orthorhombic Lu2ZnO4 (space group Pnma) | ML-DFT-r2SCAN | average linear thermal expansivity at T = 300 K 5 ppm/K
tetragonal Be2ZrSiAs4 (space group I-4), Si vacancy | ML-DFT-HSE06 (remark: further charges may be stable) | (1+/0) charge transition level above the VBM 0.4 eV